Compound  Theory  Interface energy [J/m²]
Pd2Si in contact with ZnSe(001)  ML-r2SCAN meta-GGA  1.22
NbRh on 3C-SiC(001)  ML-r2SCAN meta-GGA  1.34